Machine-learning estimates for materials that may not exist (not calculations)

BaMg₃GeN₄ in P-1, C-on-N substitution; ML-DFT-HSE06 (remark: further charges may be stable); E(+1/0) - E_VBM 0.58 eV